In place of calculations or measurements, all entries below give a machine-learned model's estimate of what the named method would yield. Some random noise has been added.

Method: ML-predicted HSE06; property: binding energy; structure: In0.5Ga0.5As, with In and Ga in alternate (001) planes (the real alloy is mostly random) containing the Si-on-Ga substitution and a single Al atom replacing In as nearest neighbours (remark: all defects neutral); value: 0.10 eV.
We consider one Cu atom in place of a host Te atom next to As occupying one Mo site in monolayer MoTe2, for which the ML-predicted HSE06 pair stabilization energy (energy saved by combining two neutral defects into a neutral complex) is 1.35 eV.
Based on ML-predicted HSE06, the binding energy (cost of moving the two defects far apart, all species neutral) for H occupying one O site in the first coordination shell of the Pt interstitial in SiO2 is estimated at 5.5 eV.
Going by ML-predicted HSE06, the complex binding energy (sum of the two neutral formation energies minus that of the neutral pair) for a pair of adjacent defects in In0.5Ga0.5As, with In and Ga in alternate (001) planes (the real alloy is mostly random) comprising substitutional Mo on the In site and the B interstitial should be 1.4 eV.
ML-predicted HSE06 puts the pair binding energy (energy of the isolated neutral defects minus that of the neutral pair) for Hf at a site normally held by Ga with interstitial Cl as its nearest neighbour in zinc-blende GaAs at 2.1 eV.
Result for a single Zn interstitial and interstitial Zr side by side in GaN, ML-predicted HSE06 level, binding energy (cost of moving the two defects far apart, all species neutral): 1.11 eV.
Checked the ML-predicted HSE06 pair binding energy (energy of the isolated neutral defects minus that of the neutral pair) for Y2O3 containing La substituting for Y and Au occupying one Y site as nearest neighbours and got 0.4 eV.
The ML-predicted HSE06 data give the defect-defect binding energy for Sb on the O sublattice adjacent to C on the O sublattice in orthorhombic Si2N2O (remark: all defects neutral) as 1.6 eV.
The ML-predicted HSE06 data give the binding energy (neutral pair relative to its separate neutral parts, positive if bound) for a single Hf interstitial adjacent to one Al atom in place of a host W atom in bulk 2H-WS2 as 1.9 eV.
Here the neutral-state binding energy for a pair of adjacent defects in 3C-SiC comprising the Sr_Si substitutional defect and a single Ni atom replacing Si is given by ML-predicted HSE06 as about 0.6 eV.
What does ML-predicted HSE06 give for the pair binding energy (energy of the isolated neutral defects minus that of the neutral pair) of a defect pair in ZnO (P63mc) with an interstitial Mo atom next to substitutional Br on the O site? -0.7 eV.
ML-predicted HSE06 puts the binding energy (energy released when two neutral defects form a neutral pair) for a complex of one P atom in place of a host Al atom and a vacancy left by a missing Al atom at nearest-neighbour separation in LaAlO3 (R-3c) at 6.4 eV.
We consider monolayer MoTe2 containing an adsorbed Mn atom and Ti occupying one Te site as nearest neighbours, for which the ML-predicted HSE06 binding energy (drop in energy from two distant neutral defects to one neutral pair) is 1.8 eV.
As for the first-neighbour pair formed by the W interstitial and an extra H atom between lattice sites in quartz-type GeO2, the defect binding energy (pair and separate parts all uncharged, positive means bound) with ML-predicted HSE06 comes out at 1.29 eV.
